Estimated by a model fitted to DFT

[estimated hybrid DFT (HSE06)] diamond cubic Si (Fd-3m), Zn on Si's site next to interstitial vanadium (V, which isn't a vacancy): binding energy of the complex (> 0 is attractive) for Zn(Si)′ + vanadium(i)^• -> (Zn(Si)–vanadium(i))^× = 1.96 eV
[ML-predicted hybrid DFT (HSE06)] 4H-CSi (P63mc, hexagonal), Ag–H defect pair (Ag(Si)–H(i)): binding energy of the complex (> 0 is attractive) for Ag(Si)′ + H(i)′ -> (Ag(Si)–H(i))′′ = 2.08 eV
[ML-hybrid DFT (HSE06)] diamond-cubic Ge (Fd-3m, cubic), Cl–Mn defect pair (Cl(Ge)–Mn(i)): binding energy of the complex (> 0 is attractive) for p-type limit, EF = Ev = 0.47 eV
[ML-estimated hybrid DFT (HSE06)] sapphire (Al2O3), Fe–Zr defect pair (Fe(Al)–Zr(Al)): binding energy of the complex (> 0 is attractive) for neutral pair from neutral constituents = 2.9 eV
[estimated hybrid DFT (HSE06)] monoclinic O2Zr, As–Ga defect pair (As(Zr)–Ga(Zr)): binding energy of the complex (> 0 is attractive) for As(Zr)^• + Ga(Zr)^• -> (As(Zr)–Ga(Zr))^•• = 0.44 eV
[estimated hybrid DFT (HSE06)] rhombohedral AlLaO3, Cd–Al defect pair (Cd(Al)–Al(i)): binding energy of the complex (> 0 is attractive) for neutral pair from neutral constituents = 5.34 eV
[ML-predicted hybrid DFT (HSE06)] HfO2 (Pca21), In on Hf's site next to Sc on Hf's site: binding energy of the complex (> 0 is attractive) for neutral pair from neutral constituents = 0.78 eV
[ML-predicted hybrid DFT (HSE06)] cubic C (Fd-3m, cubic), F–H defect pair (F(i)–H(i)): binding energy of the complex (> 0 is attractive) for EF = Ev + Eg/2 = 1.52 eV
[ML-estimated hybrid DFT (HSE06)] zinc-blende GaAs (F-43m), Be on Ga's site next to interstitial H: binding energy of the complex (> 0 is attractive) for n-type limit, EF = Ec = -0.12 eV
[estimated hybrid DFT (HSE06)] α-quartz SiO2 (P3221), Be on Si's site next to Te on O's site: binding energy of the complex (> 0 is attractive) for n-type limit, EF = Ec = 0.69 eV
[ML-hybrid DFT (HSE06)] wurtzite GaN, Zr–H defect pair (Zr(Ga)–H(i)): binding energy of the complex (> 0 is attractive) for neutral pair from neutral constituents = 1.94 eV
[estimated hybrid DFT (HSE06)] MgO (Fm-3m), K on Mg's site next to interstitial Ni: binding energy of the complex (> 0 is attractive) for K(Mg)′ + Ni(i)^•• -> (K(Mg)–Ni(i))^• = 1.18 eV
[ML-estimated hybrid DFT (HSE06)] bixbyite In2O3 (Ia-3, cubic), Hf–Si defect pair (Hf(In)–Si(O)): binding energy of the complex (> 0 is attractive) for Hf(In)^• + Si(O)^•••• -> (Hf(In)–Si(O))^••••• = -1.33 eV
[ML-predicted hybrid DFT (HSE06)] zinc-blende SiGe (F-43m), N on Ge's site next to interstitial F, an ordered alloy: binding energy of the complex (> 0 is attractive) for neutral pair from neutral constituents = 1.73 eV
[estimated hybrid DFT (HSE06)] β-Ga2O3 (C2/m), Re on Ga's site next to interstitial Ga: binding energy of the complex (> 0 is attractive) for neutral pair from neutral constituents = 1.11 eV